Neural-network predictions for known or invented materials (not first-principles results).

With ML-r2SCAN, we obtain for tetragonal Sc5Ag in P4/mmm, No. 123 a mean sound speed of 3.25 km/s.
With ML-r²SCAN+U, we obtain for triclinic SiNiO4 in P-1, No. 2 a mean sound speed of 3.82 km/s.
With ML-r2SCAN, we obtain for tetragonal LaScOs in P4/nmm, No. 129 a mean sound speed of 1.80 km/s.
Calculations on β-BaHfP2O8 with ML-r2SCAN yield a mean sound speed of 3.39 km/s.
Calculations on monoclinic Ca3Pd7P4 in C2/m, No. 12 with ML-r2SCAN yield a mean sound speed of 2.88 km/s.
With ML-r2SCAN, we obtain for Hf7ZrGe4C4 in Pmma a mean sound speed of 3.38 km/s.
Calculations on orthorhombic B3N3H2 in Pmmn, No. 59 with ML-r²SCAN+rVV10 yield a mean sound speed of 5.02 km/s.
With ML-r2SCAN, we obtain for hexagonal Co4Ta3Bi in P-6m2, No. 187 a mean sound speed of 2.35 km/s.
With ML-r2SCAN, we obtain for RuNi2 in Immm a mean sound speed of 3.71 km/s.
Calculations on EuCo2C2 in I4/mmm with ML-r2SCAN yield a mean sound speed of 3.58 km/s.
Calculations on hexagonal Na6MgS4 in P63mc, No. 186 with ML-r2SCAN yield a mean sound speed of 3.17 km/s.
With ML-r2SCAN, we obtain for Hf9Zn3Cu11 in Im-3 a mean sound speed of 2.48 km/s.
Calculations on BaNi9P5 in P63/mmc with ML-r2SCAN yield a mean sound speed of 3.59 km/s.
With ML-r²SCAN+rVV10, we obtain for monoclinic PtVSbS6 in C2/m, No. 12 a mean sound speed of 2.41 km/s.
With ML-r2SCAN, we obtain for tetragonal Cu2ZnHfS4 in I-42m, No. 121 a mean sound speed of 2.23 km/s.
With ML-r2SCAN, we obtain for rhombohedral Au4Ag2TiCu in R-3m, No. 166 a mean sound speed of 1.67 km/s.